Surrogate-model predictions

* Ag(001)–Mg-ended KMgF3(001) interface: ML-r2SCAN+rVV10 (remark: this method failed a lab check: a work of adhesion's change between two substrates) separation work 0.47 J/m2
* P63/m Nb3S4(11-20) on Fm-3m PbTe(100): ML-r2SCAN+rVV10 (remark: this method failed a lab check: work of separation) ideal work of separation (W_sep) 0.35 J/m2
* TiSi2(010) (Fddd)/CaBr2(100): ML-r2SCAN+rVV10 (remark: this method failed a lab check: work of separation) ideal work of separation (W_sep) 0.6 J/m2
* NiGe(001)/NbP(001): ML-r2SCAN+rVV10 ideal work of separation (W_sep) 3.57 J/m2
* MoP(10-11)/BaNbO3(100): ML-r2SCAN+rVV10 ideal work of separation (W_sep) 2.34 J/m2
* Zn(0001)/YP(100): ML-r2SCAN+rVV10 ideal work of separation (W_sep) 1.01 J/m2
* LiPd(10-10)/SrAs(10-10): ML-r2SCAN+rVV10 (remark: this method failed a lab check: work of separation) ideal work of separation (W_sep) 1.97 J/m2
* P63/mmc Nb2AlC(0001) on R-3c LaAlO3(01-12): ML-r2SCAN+rVV10 (remark: this method failed a lab check: work of separation) ideal work of separation (W_sep) 1.73 J/m2
* Nb2AlC(0001)/rhombohedral MoS2(0001): ML-r2SCAN+rVV10 (remark: this method failed a lab check: work of separation) ideal work of separation (W_sep) 2.39 J/m2
* YH2(110)/RbIO3(11-20): ML-r2SCAN+rVV10 (remark: this method failed a lab check: work of separation) ideal work of separation (W_sep) 2.41 J/m2
* Co2MnSi(111)/KYS2(0001): ML-r2SCAN+rVV10 (remark: this method failed a lab check: work of separation) ideal work of separation (W_sep) 0.47 J/m2
* ZrB2(11-20)/K2HgO2(110): ML-r2SCAN+rVV10 (remark: this method failed a lab check: work of separation) ideal work of separation (W_sep) 2.3 J/m2
* P4/mmm CoPt(101) on Pm-3m RbHgF3(100): ML-r2SCAN+rVV10 (remark: this method failed a lab check: work of separation) ideal work of separation (W_sep) 1.58 J/m2
* BaNb4O6(001)/Li3Sb(100): ML-r2SCAN+rVV10 (remark: this method failed a lab check: work of separation) ideal work of separation (W_sep) 1.45 J/m2
* TaNi2(001)/IrGe4(10-11): ML-r2SCAN+rVV10 ideal work of separation (W_sep) 3.45 J/m2
* PrCd(110)/MgSe2(110): ML-r2SCAN+rVV10 (remark: this method failed a lab check: work of separation) ideal work of separation (W_sep) 2.26 J/m2
* P63/mmc Na3Sb(0001) on R-3m Bi2Te3(0001): ML-r2SCAN+rVV10 ideal work of separation (W_sep) 0.48 J/m2
* P-3m1 PtTe2(0001) on P-31m CdAs2O6(10-10): ML-r2SCAN+rVV10 (remark: this method failed a lab check: work of separation) ideal work of separation (W_sep) 0.6 J/m2
* Fm-3m ZrB12(110) on Fm-3m NaBr(110): ML-r2SCAN+rVV10 (remark: this method failed a lab check: work of separation) ideal work of separation (W_sep) 0.68 J/m2
* HgIn(01-12)/LiZn(110): ML-r2SCAN+rVV10 ideal work of separation (W_sep) 1.56 J/m2
* Mg(10-10)/HgI2(001): ML-r2SCAN+rVV10 (remark: this method failed a lab check: work of separation) ideal work of separation (W_sep) 0.98 J/m2
* Nb3Pt(111)/K2SnCl6(111): ML-r2SCAN+rVV10 (remark: this method failed a lab check: work of separation) ideal work of separation (W_sep) 1.82 J/m2
* Fm-3m LaS(100) on Pm-3m Ba3SnO(100): ML-r2SCAN+rVV10 ideal work of separation (W_sep) 0.92 J/m2
* SnWO4(010)/Cu2CdSnS4(103): ML-r2SCAN+rVV10 ideal work of separation (W_sep) 0.45 J/m2